Throughout this document, values are a machine-learned model's estimates of what the named functional would produce, not calculations or measurements. Some random noise has been added.

The ML-predicted HSE06 data give the defect binding energy (pair and separate parts all uncharged, positive means bound) for the 1NN complex of an interstitial H atom with a single Cr interstitial in Ge (Fd-3m) as 1.7 eV.
ML-predicted r2SCAN+rVV10 | the Pd(111)/ZnO(11-20) (wurtzite structure) interface after the addition of Cl impurities at 1.4e15 cm⁻² (remark: this method failed a lab check: a work of adhesion's change between two substrates) | work of separation (relaxed separated slabs minus the joined interface, per unit area, with the impurity on its preferred side) | 0.72 J/m²
ML-predicted r2SCAN+rVV10 puts the relaxed adhesion energy (work per area to split the interface, minimized over which surface keeps the impurity) for Rh(111)/rutile-type MgF2(101) with 2/3 ML of B between film and substrate (remark: this method failed a lab check: a work of adhesion's change between two substrates) at about 0.46 J/m².
For a film of Sb(0001) on TiSi2(001) (C54 structure) with H at 1.89 monolayer coverage at the interface (remark: this method has passed no lab check, and failed one on pairs that react), ML-predicted r2SCAN+rVV10 gives the work of separation as 0.5 J/m².
What does ML-predicted r2SCAN give for the interfacial segregation energy (energy at the preferred interface site, taking the semiconductor interior as zero) of a single Ga atom replacing Ge at the Mo8P5 (relaxed from COD 1527600)/Ge(001) interface (remark: an idealized interface)? -0.70 eV.
Entry for SiGe, ordered as zinc blende (the real alloy is random) with the O interstitial sitting right next to a single Ba atom replacing Si (remark: all defects neutral): ML-predicted HSE06 pair binding energy = 1.6 eV.
For the H_i defect and a single Zr vacancy on neighbouring sites in Hf0.5Zr0.5O2 in hafnia's polar orthorhombic form, with Hf and Zr in alternate (001) planes, the binding energy (energy released when two neutral defects form a neutral pair) expected from ML-predicted HSE06 is about 5.1 eV.
Turning to an extra O atom between lattice sites as a nearest neighbour of an extra Ti atom between lattice sites in Si (Fd-3m), the ML-predicted HSE06 neutral complex binding energy amounts to about 0.4 eV.
As for B on a host lattice site at the interface that Ge(001) forms with LaIr2 (relaxed from COD 2310884) (remark: an idealized interface), the minimum segregation energy (interface minus semiconductor interior, at the most favourable site) with ML-predicted r2SCAN comes out at about -1.1 eV.
ML-predicted r2SCAN puts the bulk-to-interface segregation energy for a substitutional Al atom at the plane of contact between Rh2Si and Si(111) (remark: an idealized interface) at -1.89 eV.
The ML-predicted r2SCAN value of the interface segregation energy for an interface between Sc3In and Si(110) containing Hf at an interstitial site (remark: an idealized interface) is -2.1 eV.
According to ML-predicted HSE06, the binding energy (drop in energy from two distant neutral defects to one neutral pair) for an interstitial Mn atom taken up by an empty O lattice site in CeO2 equals 1.74 eV.
The entry for Al-ended γ-LiAlO2-type LiAlO2(101) coated with In(101), with 4.8e14 N atoms per square centimetre at the boundary (remark: not checked against measurements) records the ML-predicted r2SCAN relaxed separation work as 1.5 J/m2.
The entry for the Ag-on-Ge substitution in the first coordination shell of a single F atom replacing Ge in SiGe (remark: all defects neutral) records the ML-predicted HSE06 pairwise binding energy as 2.29 eV.
Q: What is the ML-predicted HSE06 defect binding energy (pair and separate parts all uncharged, positive means bound) for a pair of adjacent defects in TiO2 (I41/amd) comprising substitutional P on the O site and an interstitial Pt atom? A: 3.0 eV.
When a pair of adjacent defects in bulk 2H-WSe2 comprising H on the Se sublattice and P at a site normally held by Se (remark: all defects neutral) is treated with ML-predicted HSE06, the binding energy is 0.77 eV.
